Machine-learning estimates, not calculations

crystal	method	interface separation energy [J/m2]
Pd7Se2(100) (P21/c)/RuO2(101) (P42/mnm) stack	ML-predicted r²SCAN+rVV10	1.59